NiPd7 (No. 225); ML-r²SCAN; modulus of rigidity: 56 GPa
Sn3CuCo3Zn2 (No. 139); ML-r²SCAN; estimated band-gap energy: 0.00 eV
KTa0.5Nb0.5O3/Sr0.5Pb0.5HfO3 heterojunction grown on LaGaO3(001); an ML model of a dielectric-dependent hybrid+SOC (remark: this method failed a lab check); conduction band offset Ec(Sr0.5Pb0.5HfO3) − Ec(KTa0.5Nb0.5O3): 1.64 eV
Al17As18H3 (No. 160); ML-r²SCAN; optical dielectric constant calculated with r2SCAN: 8.1
a-Ta0.7Ga0.3O2.2 gate dielectric on SiGe3; ML-r²SCAN with hybrid band edges (remark: a learned potential made the glass; this method failed a lab check); conduction band discontinuity (Ta0.7Ga0.3O2.2 minus SiGe3): 1.40 eV
SnGa3O (No. 12); ML-r²SCAN+rVV10; modulus of rigidity: 25.3 GPa
Ca3Li4Ge2N6 (No. 12); ML-GW (G0W0@r²SCAN); estimated band-gap energy: 4.28 eV
HgRuPr4 (No. 224); ML-r²SCAN+rVV10; modulus of rigidity: 18.4 GPa
Ga2IrCu3 (No. 65); ML-r²SCAN; ħω_p: 5.47 eV
Si0.78125Ge0.21875/Si0.40625Ge0.59375 on GaAs(110); ML-HSE06+SOC (remark: this method failed a lab check); valence band offset Ev(Si0.78125Ge0.21875) − Ev(Si0.40625Ge0.59375): -0.20 eV
La2TlIO8 (No. 12), lanthanum vacancy defect, at the chemical potential limit most favorable to the defect; ML-r²SCAN with HSE06 band edges (remark: further charges may be stable); energy of defect formation with the Fermi level at the gap centre: 4.45 eV
NiZnCaF6 (No. 163); ML-r²SCAN+U; average electron effective mass: 14.7 m0
tetragonal W5Si3(110) on a monoclinic LuTaO4(010) substrate; ML-r²SCAN+rVV10 with HSE06 band edges (remark: this method failed a lab check); Schottky barrier to the conduction band: 1.00 eV
SiSe2S6 bilayer; ML-r²SCAN+rVV10 (remark: this method failed a lab check); interlayer separation energy: 0.252 J/m2
AlGaSb2(110) covered by ErH2; ML-r²SCAN with HSE06 band edges (remark: this method failed a lab check; 4f levels left out); Schottky barrier to the conduction band: 0.29 eV
β-AlIn0.25Ga0.75O3/β-In0.5Ga1.5O3 heterojunction grown on β-Al0.75In0.5Ga0.75O3(010); an ML model of a dielectric-dependent hybrid+SOC (remark: this method failed a lab check); valence band offset Ev(β-AlIn0.25Ga0.75O3) − Ev(β-In0.5Ga1.5O3): -0.09 eV